# Learned estimates of DFT results (not calculations)

ML-r²SCAN+rVV10 run on non-crystalline Te-S-Ge-As (39 at.% S, 12 at.% Ge and 7 at.% As, balance Te) (remark: a learned potential made the glass) finished: formation energy = -0.04 eV/atom
ML-r²SCAN+rVV10 run on non-crystalline Al28.1Y15.1O40.9N15.9 (remark: a learned potential made the glass) finished: formation energy = -2.86 eV/atom